## C2H6BiAs9OS (P-1)
ML-r²SCAN+rVV10 results
elastic constant (C12): 8 GPa

## Al2Ga2LaSr (P-3m1)
ML-r²SCAN results
elastic constant (C12): 29 GPa

## Ba2Ga2P2Sr (R-3m)
ML-r²SCAN results
elastic constant (C12): 20 GPa

## Ni9Ge2S2 (I-4m2)
ML-r²SCAN results
elastic constant (C12): 129 GPa

## BaSe8Zr4 (R-3m)
ML-r²SCAN+rVV10 results
elastic constant (C12): 24 GPa

## At4Br3TlW3 (P-31c)
ML-r²SCAN+U+rVV10 results
elastic constant (C12): 12 GPa

## Ge2Mn3O10 (Cm)
ML-r²SCAN results
elastic constant (C12): 86 GPa

## AlFe5Ta4 (P4/mmm)
ML-r²SCAN results
elastic constant (C12): 138 GPa

## F12ORb2Te3 (R-3m)
ML-r²SCAN results
elastic constant (C12): 19 GPa

## Co3Pd2Zr (P-3m1)
ML-r²SCAN results
elastic constant (C12): 134 GPa

## C22H34I2Ni2O20 (P-1)
ML-r²SCAN+rVV10 results
elastic constant (C12): 12 GPa

## AgIr3Mg (C2/c)
ML-r²SCAN results
elastic constant (C12): 150 GPa